Surrogate-model predictions

Formula  Method  Remark  Work of separation [J/m²]
F-43m TiPtSn(110) on I-43m Li3NbO4(110)  ML-estimated r2SCAN+rVV10  -  1.13
cubic LiGa (100) deposited on tetragonal CoSn2 (110)  ML-estimated r2SCAN+rVV10  -  1.68
tetragonal Gd2BiO2 (001) deposited on cubic LaP (100)  ML-estimated r2SCAN+rVV10  this method failed a lab check: work of separation  1.64
cubic NdCd (111) deposited on trigonal La2O3 (0001)  ML-estimated r2SCAN+rVV10  this method failed a lab check: work of separation  1.24
cubic Pt (110) deposited on HfO2 (100) [Pca21]  ML-estimated r2SCAN+rVV10  this method failed a lab check: work of separation  1.62
monoclinic ZnWO4 (110) deposited on trigonal Ac2O3 (0001)  ML-estimated r2SCAN+rVV10  -  1.88
orthorhombic YCuS2 (100) deposited on hexagonal WSe2 (0001)  ML-estimated r2SCAN+rVV10  -  0.27
rhombohedral NaBiO3 (0001) deposited on orthorhombic RbO (011)  ML-estimated r2SCAN+rVV10  -  0.81
hexagonal YCo5 (10-10) deposited on tetragonal TiAl (101)  ML-estimated r2SCAN+rVV10  -  4.57
tetragonal V3B2 (100) deposited on cubic CsF (110)  ML-estimated r2SCAN+rVV10  this method failed a lab check: work of separation  0.76
Pm-3m YbHg(100) on F-43m SiC(110)  ML-estimated r2SCAN+rVV10  this method failed a lab check: work of separation  2.47
tetragonal Mn2Au (110) deposited on orthorhombic Mg2PN3 (100)  ML-estimated r2SCAN+rVV10  this method failed a lab check: work of separation  1.18
cubic Ti3AlN (110) deposited on orthorhombic ScGe (010)  ML-estimated r2SCAN+rVV10  -  3.11
Pbcn V2C(110) on Pm-3m Sr3BiN(110)  ML-estimated r2SCAN+rVV10  this method failed a lab check: work of separation  2.65
hexagonal Zr5Ge3 (10-10) deposited on cubic BaSnO3 (110)  ML-estimated r2SCAN+rVV10  this method failed a lab check: work of separation  3.49
cubic TbTe (100) deposited on cubic TbHg (111)  ML-estimated r2SCAN+rVV10  -  1.33